Values estimated by a neural network for materials that may not exist (not simulated directly).

[ML-r2SCAN+rVV10] monolayer MoTe2 on Sn(101): unrelaxed work of separation = 0.4 J/m²
[ML-r2SCAN+rVV10] ZrS3 monolayer contacted by Ir(111): unrelaxed work of separation = 2.0 J/m²
[ML-r2SCAN+rVV10] SnS2 monolayer contacted by ZrC(100): unrelaxed work of separation = 0.9 J/m²
[ML-r2SCAN+rVV10] TiS3 monolayer contacted by TiC(100): unrelaxed work of separation = 0.5 J/m²
[ML-r2SCAN+rVV10] SnO monolayer contacted by Sc(0001): unrelaxed work of separation = 1.4 J/m²
[ML-r2SCAN+rVV10] MoTe2 monolayer contacted by Hf(0001): unrelaxed work of separation = 1.6 J/m²
[ML-r2SCAN+rVV10] monolayer MoSe2 on Nb2CS2: unrelaxed work of separation = 0.4 J/m²
[ML-r2SCAN+rVV10] GaS monolayer contacted by TaN(110): unrelaxed work of separation = 2.8 J/m²
[ML-r2SCAN+rVV10] monolayer WSSe (Se side down) on Cu3Au(111): unrelaxed work of separation = 0.6 J/m²
[ML-r2SCAN+rVV10] ZrNCl monolayer contacted by Ti(10-11): unrelaxed work of separation = 1.5 J/m²
[ML-r2SCAN+rVV10] SnSe monolayer contacted by Ni(100): unrelaxed work of separation = 2.9 J/m²
[ML-r2SCAN+rVV10] WSSe monolayer (Se side down) contacted by RhTe2: unrelaxed work of separation = 0.3 J/m²
[ML-r2SCAN+rVV10] PdSe2 monolayer contacted by Sn(100): unrelaxed work of separation = 0.5 J/m²
[ML-r2SCAN+rVV10] MoS2 monolayer contacted by WSi2(110): unrelaxed work of separation = 0.9 J/m²
[ML-r2SCAN+rVV10] MoTe2 monolayer contacted by Au(100): unrelaxed work of separation = 0.9 J/m²
[ML-r2SCAN+rVV10] monolayer PtSe2 on Cr(110): unrelaxed work of separation = 2.2 J/m²